# Output of a DFT surrogate for possibly hypothetical materials (not first-principles results)

With ML-r²SCAN, we obtain for monoclinic Ni$_{6}$Cu$_{3}$GaSi$_{2}$ in P2/c, monoclinic a plasma frequency of 4.8 eV.